Surrogate-model predictions

zircon (ZrSiO4), complex of Al in place of one Zr atom and Mo substituting for Si by ML-estimated HSE06 → pair binding energy at total charge +1 1.12 eV
hexagonal La2O3, Si atom occupying a La site beside Be replacing a La atom by ML-estimated HSE06 (remark: shallow levels aren't counted) → E(-3/-4) − E_VBM 5.09 eV
diamond (C), complex of a single Si atom replacing C and a single N atom replacing C at nearest-neighbour separation by ML-predicted HSE06 (remark: shallow levels aren't counted) → 0/-1 level relative to the VBM 4.3 eV
4H-SiC, Ti_C-N_i complex by ML-estimated HSE06 (remark: shallow levels aren't counted) → ε(+2/+1) − E_V 0.71 eV
quartz-type GeO2, O monovacancy directly beside the C-on-O substitution by ML-predicted HSE06 (remark: shallow levels aren't counted) → transition level above valence band (0/-1) 4.35 eV
In0.5Ga0.5As, with In and Ga in alternate (001) planes (the real alloy is mostly random), Ge atom occupying a Ga site paired with a Ga vacancy by surrogate HSE06 (remark: shallow levels aren't counted) → transition level below conduction band (0/-1) 0.57 eV
monoclinic ZrO2 (space group P21/c), Sr atom occupying a Zr site paired with a vacant Zr site by estimated HSE06 (remark: shallow levels aren't counted) → E(-4/-6) − E_VBM 2.79 eV
wurtzite BeO, B on Be's site next to S on O's site by ML-estimated HSE06 → neutral binding energy 1.41 eV
3C-GaP, Ag at a Ga site next to Zr replacing a Ga atom by ML-estimated HSE06 → binding energy for Ag_Ga(-2) + Zr_Ga(+1) → Ag_Ga–Zr_Ga(-1) 0.81 eV
bixbyite Y2O3, +3 state of the Cl interstitial by ML-HSE06 → migration enthalpy 2.14 eV
HfSiO4 (space group I41/amd), Fe substituting for Hf paired with the Ge_Hf substitutional defect at nearest-neighbour distance by ML-HSE06 (remark: shallow levels aren't counted) → ε(-1/-2) referenced to the valence band edge 4.19 eV
tetragonal SrTiO3, N substituting for O paired with Si on the Ti site by estimated HSE06 (remark: shallow levels aren't counted) → ε(+4/+2) − E_V 1.59 eV
β-Si3N4, Ga interstitial in the -1 charge state by ML-r2SCAN → diffusion barrier 0.23 eV
Si (space group Fd-3m), Ti migration by the vacancy mechanism, diamond-cubic, on Si's site, paired with a vacancy of Si, charge -1 by estimated r2SCAN → migration enthalpy 1.79 eV
α-Al2O3, Mo_Al-Si_Al complex by surrogate HSE06 (remark: shallow levels aren't counted) → thermodynamic charge transition level (+3/+2) from the valence band 2.24 eV
SiGe (space group F-43m), sulfur migration by the interstitial mechanism, ordered zinc-blende, charge -2 by surrogate r2SCAN → rate-limiting migration barrier 1.2 eV
monoclinic HfO2, complex of substitutional tin on the hafnium sublattice and a N_i interstitial by ML-HSE06 (remark: shallow levels aren't counted) → thermodynamic -3/-5 level above the valence band 5.12 eV
zinc-blende ZnS (space group F-43m), Zn vacancy as a nearest neighbour of F occupying one S site by surrogate HSE06 (remark: shallow levels aren't counted) → ε(+1/-1) referenced to the valence band edge 0.58 eV
rhombohedral LaAlO3 (space group R-3c), As on the O sublattice directly beside one Ge atom in place of a host La atom by ML-predicted HSE06 → E_B (neutral) 3.22 eV
GaAs (space group F-43m), Co migration by the interstitial mechanism, zinc-blende, charge 0 by surrogate HSE06 → migration barrier 0.3 eV
ZnTe, 0 state of mobile interstitial Co, zinc-blende by ML-r2SCAN → migration enthalpy 0.29 eV
β-Ga2O3, complex of a Ta atom occupying a Ga site and interstitial C by surrogate HSE06 → pair binding energy at total charge +2 0.21 eV
InGaZnO4 (space group P2/m), nearest-neighbor pair of interstitial N and a Mn_Zn substitution, an ordered alloy by ML-estimated HSE06 → binding energy for all-neutral constituents 0.56 eV
Hf0.5Zr0.5O2 in hafnia's polar orthorhombic form, with Hf and Zr in alternate (001) planes, interstitial Li next to interstitial Li by surrogate HSE06 (remark: shallow levels aren't counted) → +2/0 thermodynamic level (from VBM) 4.96 eV